# Output of a DFT surrogate for possibly hypothetical materials (not first-principles results)

ML-r2SCAN with HSE06 band edges predicts that TaC on O-terminated diamond(110) (remark: this method failed a lab check) has an electron barrier of 3.38 eV.